Within ML-r2SCAN with HSE06 band edges, the V$_{3}$Sb/AlP (001) interface (remark: this method failed a lab check) is found to have an electron barrier of 0.7 eV. Within ML-r2SCAN with HSE06 band edges, the TiTe/c-BN (001) interface (remark: this method failed a lab check) is found to have an electron barrier of 2.9 eV.